Compound, Space group, Case, Theory, Migration energy ΔEm [eV]
orthorhombic SnO, No. 57, "Sn vacancy hopping, ion charge: 2, path: the easiest", ML-HSE06 on a learned potential's paths, 0.61
triclinic Ge7ZrO16, No. 1, "O vacancy hopping, ion charge: -2, path: the easiest", ML-r2SCAN on a learned potential's paths, 0.92
HgS2O6F2, P-3, "F migration by the interstitial mechanism, charge: -1, path: the easiest", ML-HSE06 on a learned potential's paths, 0.45
monoclinic BaAl2O4, No. 11, "diffusion of interstitial Ba, ion charge: 2, path: the easiest", ML-r2SCAN on a learned potential's paths, 1.52
cubic CdBa3Se4, No. 215, "diffusion of interstitial Ba, ion charge: 2, path: the easiest", ML-HSE06 on a learned potential's paths, 0.71
orthorhombic CaZr4N6, No. 63, "diffusion of interstitial N, path: the easiest", ML-r2SCAN on a learned potential's paths, 1.34
hexagonal Zn4InGaO7, No. 194, "Zn vacancy hopping, ion charge: 2, path: the easiest", ML-r2SCAN on a learned potential's paths, 1.20
Sc4Ru2CuAl, R-3m, "Sc migration by the interstitial mechanism, path: the easiest", ML-r2SCAN on a learned potential's paths, 0.42